Values estimated by a neural network for known or invented materials:

Task: estimate the ML-PBE0, of the electrons alone, at long wavelengths result for Sr2Sn7O16 [#148].
Answer: birefringence 0.036

Task: estimate the ML-HSE06 hybrid DFT result for La2MnCrO6 [#2].
Answer: birefringence 0.085

Task: estimate the ML-r2SCAN meta-GGA result for half-Heusler ThNiSn.
Answer: birefringence 0.001

Task: estimate the ML-HSE06 hybrid DFT result for SrHg2S3 [#164].
Answer: birefringence 0.250

Q: What does ML-r2SCANh, of the electrons alone, at long wavelengths give for NaTeOF3 [#36]?
A: The birefringence is 0.102.

Q: What does ML-r2SCAN meta-GGA give for Ca6PN2Br3 [C2/m]?
A: The birefringence is 0.055.

Task: estimate the ML-r2SCAN and r2SCAN+rVV10 result for MgZnSn2As4 [I-4].
Answer: birefringence 0.035

Q: What does ML-r2SCAN and r2SCAN+rVV10 give for AuOF [#62]?
A: The birefringence is 0.496.

Q: What does ML-HSE06 hybrid DFT give for C3H3AgN2 [#61]?
A: The birefringence is 0.103.

Task: estimate the ML-r2SCAN, of the electrons alone, at long wavelengths result for Cd3BeO4 [#139].
Answer: birefringence 0.029

Task: estimate the ML-r2SCAN, of the electrons alone, at long wavelengths result for Fe2AlIrO6 [#58].
Answer: birefringence 0.262

Q: What does ML-r2SCAN, of the electrons alone, at long wavelengths give for Sr3CaN2F2 [#8]?
A: The birefringence is 0.155.

Q: What does ML-r2SCAN+U and HSE06 give for K5NaCe2(SO4)6 [C2/m]?
A: The birefringence is 0.028.

Task: estimate the ML-r2SCAN and r2SCAN+rVV10 result for Ca3B2As4 [Pnnm].
Answer: birefringence 0.418

Q: What does ML-HSE06 hybrid DFT give for lanthanum niobate [#15]?
A: The birefringence is 0.096.

Task: estimate the ML-HSE06 hybrid DFT result for Na2SnBr6 [#128].
Answer: birefringence 0.018